Estimates for ideal, clean interfaces

Compound	Method	Remark	Work of separation [J/m²]
tetragonal TeO2 (110) covered by B1 KI (110)	ML-estimated r2SCAN+rVV10	-	0.44
orthorhombic PtO2 (100) covered by oP10-CrB4 (001)	ML-estimated r2SCAN+rVV10	this method failed a lab check: work of separation	4.58
orthorhombic Ca2Si (011) covered by cubic InAs (110)	ML-estimated r2SCAN+rVV10	-	1.29
hexagonal Ru (0001) covered by rock-salt TbAs (100)	ML-estimated r2SCAN+rVV10	-	2.76
hexagonal WC (10-10) covered by cubic V3Si (100)	ML-estimated r2SCAN+rVV10	-	4.97
P-3m1 La2O3(01-11) on P-3m1 La2O2S(0001)	ML-estimated r2SCAN+rVV10	-	1.48
tetragonal ScPO4 (110) covered by orthorhombic Ti3B4 (001)	ML-estimated r2SCAN+rVV10	this method failed a lab check: work of separation	1.6
P4/mmm TiAl(110) on P42/mnm MoO2(100)	ML-estimated r2SCAN+rVV10	-	2.79
P4/mmm TiAl(110) on Pnma ThSe2(100)	ML-estimated r2SCAN+rVV10	this method failed a lab check: work of separation	1.14
hexagonal TaSi2 (0001) covered by trigonal Ta2C (0001)	ML-estimated r2SCAN+rVV10	-	5.31
tetragonal Mo3B2 (100) covered by tetragonal Hf5Te4 (110)	ML-estimated r2SCAN+rVV10	-	2.47
trigonal La2O2S (0001) covered by rhombohedral SrZrN2 (10-14)	ML-estimated r2SCAN+rVV10	-	1.04
cubic TbHg (111) covered by tetragonal TiAl3 (001)	ML-estimated r2SCAN+rVV10	-	2.62
trigonal La2O3 (0001) covered by monoclinic NbSb2 (001)	ML-estimated r2SCAN+rVV10	this method failed a lab check: work of separation	1.67
orthorhombic ZnGeN2 (010) covered by TiO2 (101) [I41/amd]	ML-estimated r2SCAN+rVV10	-	1.09
I4/mmm Pr2O2Te(103) on Fm-3m Mg2Si(110)	ML-estimated r2SCAN+rVV10	-	1.07
CoAl (110) on top of AlF3 (11−20) (rhombohedral trifluoride type)	ML-estimated r2SCAN+rVV10	this method failed a lab check: a work of adhesion's change between two substrates	0.46
C15 MgCu2 (111) covered by α-W (110)	ML-estimated r2SCAN+rVV10	-	4.01
P42/mnm RuO2(100) on I4/mmm Ca4P2O(001)	ML-estimated r2SCAN+rVV10	this method failed a lab check: work of separation	1.74
orthorhombic CaNb2O4 (010) covered by TiO2 (101) [I41/amd]	ML-estimated r2SCAN+rVV10	-	1.43
Pmmn Cu3Al(100) on Pnnm Pd2B(010)	ML-estimated r2SCAN+rVV10	-	2.71
Fm-3m Pt(111) on P21 Te2O5(10-1)	ML-estimated r2SCAN+rVV10	this method failed a lab check: work of separation	1.5
Pm-3m Fe4N(100) on P4/nmm Bi2OS2(001)	ML-estimated r2SCAN+rVV10	this method failed a lab check: work of separation	2.6
orthorhombic Bi2GeO5 (100) covered by orthorhombic Rb2Se3 (010)	ML-estimated r2SCAN+rVV10	-	0.63
fcc Au (111) covered by tetragonal Mo5Ge3 (110)	ML-estimated r2SCAN+rVV10	-	2.97
P63/mmc NbSe2(0001) on Im-3m Mo(111)	ML-estimated r2SCAN+rVV10	-	2.36
R3m Sb2TeSe2(0001) on P-3m1 CaMg2Bi2(0001)	ML-estimated r2SCAN+rVV10	-	0.39
C2/m Ni3Sn4(100) on F-43m SiGe(110)	ML-estimated r2SCAN+rVV10	this method failed a lab check: work of separation	2.34
cubic ZrIr3 (111) covered by tetragonal Sr2Nb5O9 (001)	ML-estimated r2SCAN+rVV10	-	2.18
Im-3m Nb(110) on P21/c MoO2(010)	ML-estimated r2SCAN+rVV10	-	3.36
Pnma CaTiO3(100) on Pm-3m Na3OCl(110)	ML-estimated r2SCAN+rVV10	-	0.62
Pm-3m MgPd(110) on Pa-3 PtAs2(110)	ML-estimated r2SCAN+rVV10	this method failed a lab check: work of separation	2.17